Rough figures, taken from calculations and perturbed at random.

The approximate r²SCAN result for the segregation energy (from the interior of Si0.5Ge0.5) of In in place of Ge or Si at the interface of Si0.5Ge0.5 on Si(001) (0.84×10¹⁴ per cm²) (remark: the alloy is an ordered stand-in) is about 0.1 eV.
With the approximate r2SCAN (VASP, relaxed, force limit: 0.01) functional, the segregation energy from the bulk for the As_Si defect coordinated to 3 Ge and 1 Si at site 1 in plane 3 of Si$_{0.5}$Ge$_{0.5}$/a-Ti$_{0.50}$(Si,Ge)0.50 junction sample 7 works out to -0.81 eV.
If approximate r2SCAN+rVV10 with HSE06 band edges is used for Fm$\bar{3}$m Ar(111) on a R3m MoS$_{2}$(0001) substrate, the resulting conduction offset (film less substrate) is about 3.41 eV.
Next is a Mg$_\text{In}$-V$_\text{In}$ pair in bixbyite diindium trioxide (Ia$\bar{3}$, #206) (remark: the host may rearrange around v_In(+1)), where approximate PBE0 puts the binding energy (positive if they attract) (Mg_In(-1) + v_In(+1) → Mg_In–v_In(0)) at about 1.55 eV.
The free energy of segregation to grain boundaries that approximate r²SCAN assigns to Ti in the Ag matrix (T = 450 K) is -0.03 eV.
For reference, the approximate HSE migration barrier (along [0 0 1]) for beryllium interstitial migration in trigonal silicon(IV) oxide (P3$_{2}$21, #154, α-quartz, q = +2) is about 0.55 eV.
Question: For a Sc$_\text{Hf}$-Ta$_\text{Hf}$ pair in polar orthorhombic hafnium(IV) oxide (Pca2$_{1}$, #29) (remark: some electrons of Sc_Hf–Ta_Hf(-5) may be the host's own; Sc_Hf–Ta_Hf(-5) may not be converged; some electrons of Ta_Hf(-4) may be the host's own), what is the binding energy (positive if they attract) (Sc_Hf(-1) + Ta_Hf(-4) → Sc_Hf–Ta_Hf(-5)) in approximate HSE? Answer: -0.53 eV.
Note on an Ag$_\text{Zn}$-H$_\text{i}$ pair in zinc-blende ZnS: binding energy (positive if they attract) (between neutral defects) with approximate HSE is 2.89 eV.
If approximate r²SCAN is used for a substitutional Sb impurity (As or P site) at the In$_{0.5}$Al$_{0.5}$As/InP(001) interface (0.72×10¹⁴ per cm²), the resulting segregation energy (from the interior of In0.5Al0.5As) is about -0.09 eV.
We report the approximate r²SCAN solute-vacancy binding energy (positive if they attract) for Re migration by the vacancy mechanism in Ru (P63/mmc, hcp, on Ru's site, paired with a vacancy of Ru) as 0.06 eV.
The table lists the approximate r2SCAN+rVV10 with HSE06 band edges hole barrier from the lower sheet into the upper for HfNI on PtSe2 (remark: this method failed a lab check: barrier for holes) as about -0.7 eV.
What does approximate HSE06 + spin-orbit coupling give for the electron barrier from the first layer into the second of the interface of Ga$_{0.25}$In$_{0.75}$As with GaSb$_{0.4375}$As$_{0.5625}$, (001) orientation, at the in-plane lattice constant of InP? about 0.21 eV.
The approximate r2SCAN with HSE06 band edges hole barrier for TaPd$_{3}$ on top of InGaP$_{2}$(110) (remark: this method failed its lab check) is about 0.97 eV.
Estimated migration barrier (in all three dimensions) for Si migration by the vacancy mechanism in AlAs (F-43m, zinc-blende, on Al's site, paired with a vacancy of Al, charge -2) (approximate HSE): about 2.22 eV.
With the approximate HSE06 + spin-orbit coupling functional, the hole barrier from the first layer into the second for Si0.9375Sn0.0625/Si0.84375Ge0.15625 on Si0.75Ge0.25(001) works out to about 0.0 eV.
For the binding energy (positive if they attract) (C_N(0) + Li_Al(-1) → C_N–Li_Al(-1)) for a C$_\text{N}$-Li$_\text{Al}$ pair in w-aluminium nitride (remark: C_N–Li_Al can rearrange into a lower defect), the approximate r²SCAN value is about 0.9 eV.
